Approximate values: calculated results with some random noise added.

System: the Se-doped a-Ti0.50Si0.50/Si contact (wide sample 4, dopant on Si site 4 in plane 1, coordination: 3 Ti + 2 Si); functional: approximate HSE06+SOC; segregation energy relative to the bulk: about -2.42 eV.
The entry for In migration by the vacancy mechanism in La2O3 (P-3m1, hexagonal, on La's site, paired with a vacancy of La, charge -3) records the approximate r2SCAN highest saddle-point energy for solute jumps as about 1.80 eV.
The approximate HSE06 number for the triple acceptor level (2-/3-) above E_v of a boron dopant on an aluminum site paired with an aluminum monovacancy (BAl–VAl) in w-AlN (remark: B_Al–v_Al can rearrange into a lower defect) is 2.97 eV.
The approximate HSE06 metastable acceptor level (0/-) above E_v for a boron dopant on a silicon site paired with a nitrogen monovacancy (BSi–VN) in beta-Si3N4 is 4.92 eV.
Modelling an oxygen dopant on a phosphorus site paired with a tellurium dopant on a phosphorus site (OP–TeP) in cubic GaP with approximate HSE06, one finds that the metastable double donor level (2+/+) below E_c is 1.67 eV.
For the shift in band alignment of In0.5Ga0.5P with respect to GaAs of an interstitial hydrogen atom at the interface of In0.5Ga0.5P grown on (001)-oriented GaAs (2D concentration of 1.56×10¹⁴ atoms per cm²), approximate HSE06 yields 0.0 eV.
In approximate HSE06, the energy change on moving the impurity from the interior of In0.5Ga0.5As to the interior of In0.5Al0.5As associated with Si in place of Al, Ga or In at the interface of In0.5Al0.5As on In0.5Ga0.5As(001) (1.44×10¹⁴ per cm²) is 0.2 eV.
Turning to P on In's site next to Si on In's site in zinc-blende InP (F-43m), the approximate HSE06 triple donor level (3+/2+) below E_c amounts to 1.27 eV.
The entry for Mo0.5W0.5S2 on HfS2 (remark: this method failed a lab check: barrier for holes) records the approximate r²SCAN+rVV10 with HSE06 band edges valence band offset ΔE_v (positive if lower in Mo0.5W0.5S2) as about -0.52 eV.
Approximate r2SCAN acceptor level (0/-) above E_v for Al on Y's site next to Zr on Y's site in cubic Y2O3 (Ia-3): about 4.52 eV.
Next is the Co host with Y solute at T = 450 K, where approximate r2SCAN puts the free energy of solute segregation to grain boundaries at -2.5 eV.
For β-Al0.25Ga1.75O3/β-Al1.5Ga0.5O3 on β-Al1.25Ga0.75O3(−201) (remark: this method failed a lab check: barrier for holes), the approximate dielectric-dependent hybrid+SOC valence band offset ΔE_v (positive if lower in β-Al1.5Ga0.5O3) is about 0.40 eV.
System: a hexagonal GaN(10-10)/La2O2Se(01-11) heterostructure; functional: approximate r²SCAN+rVV10 with HSE06 band edges; conduction band offset ΔE_c (positive if lower in La2O2Se): about -1.28 eV.
For tantalum diffusing interstitially in corundum Al2O3 (q=+5) (remark: 1 of the search's elastic bands or relaxations gave no result, which could hide a lower path; In r2SCAN a form with the displaced host atom further from the guest, or the host further rearranged, lies up to 0.3 eV below the lowest compact form), we find the approximate r2SCAN barrier to migration in the [0 0 1] direction to be about 4.86 eV.
The short answer is that the approximate r²SCAN+rVV10 with HSE06 band edges conduction band offset ΔE_c (positive if lower in MoS2) for WSeS on MoS2 is 0.3 eV.
For the Mo host with Au solute at T = 750 K, the grain boundary segregation energy for the lowest-energy site at the approximate r2SCAN level of theory is -1.5 eV.
